Surrogate-model predictions

Q: What does estimated r²SCAN+rVV10 give for Re(10$\bar{1}$1) with a V$_{2}$AlC(0001) overlayer?
A: The work of separation is 6.65 J/m².

Q: What does estimated r²SCAN+rVV10 give for RbF(100) with a SrNbO$_{3}$(101) overlayer (remark: this method failed a lab check: work of separation)?
A: The work of separation is 1.61 J/m².

Q: What does estimated r²SCAN+rVV10 give for SrO(100) with a Mg$_{2}$PN$_{3}$(100) overlayer?
A: The work of separation is 1.48 J/m².

Task: estimate the estimated r²SCAN+rVV10 result for R-3m CuCrO2(11-20) on P63/mmc Al5C3N(0001).
Answer: work of separation 1.67 J/m²

Q: What does estimated r²SCAN+rVV10 give for Pd$_{4}$Se(100) with a FePt(100) overlayer?
A: The work of separation is 3.63 J/m².

Task: estimate the estimated r²SCAN+rVV10 result for RbDyO$_{2}$(10$\bar{1}$4) with a LiI(110) overlayer.
Answer: work of separation 0.57 J/m²

Q: What does estimated r²SCAN+rVV10 give for P63/mmc MnSb(10-11) on P-3m1 CaZn2As2(10-11) (remark: this method failed a lab check: work of separation)?
A: The work of separation is 0.96 J/m².

Q: What does estimated r²SCAN+rVV10 give for Na(100) with a body-centered cubic W(100) overlayer?
A: The work of separation is 1.27 J/m².

Task: estimate the estimated r²SCAN+rVV10 result for cubic ZnS(110) with a TmTl(110) overlayer (remark: this method failed a lab check: work of separation).
Answer: work of separation 1.61 J/m²

Q: What does estimated r²SCAN+rVV10 give for ThOTe(001) with a Mo$_{2}$N(001) overlayer (remark: this method failed a lab check: work of separation)?
A: The work of separation is 1.09 J/m².

Task: estimate the estimated r²SCAN+rVV10 result for Pm-3m YZn(100) on Pnnm Pd2B(010).
Answer: work of separation 3.42 J/m²

Task: estimate the estimated r²SCAN+rVV10 result for K$_{2}$O(111) with a Nb$_{2}$B$_{3}$(111) overlayer (remark: this method failed a lab check: work of separation).
Answer: work of separation 1.36 J/m²